ML estimates for known or invented materials (not calculations).

ML-r²SCAN run on amorphous Y0.67Sc0.22B0.11 (remark: a learned potential made the glass) finished: material density = 4.2 g/cm^3
ML-r2SCAN+rVV10 run on amorphous phosphorus aluminum hafnium oxynitride (P0.41Al0.33Hf0.26O1.776N0.176) (remark: a learned potential made the glass) finished: material density = 4.4 g/cm^3
ML-r2SCAN+rVV10 run on amorphous Ti53Sb11Ge36 (remark: a learned potential made the glass) finished: material density = 5.7 g/cm^3
ML-r2SCAN+rVV10 run on amorphous Al50La33Ni17 oxynitride with 50% N (remark: a learned potential made the glass) finished: material density = 4.9 g/cm^3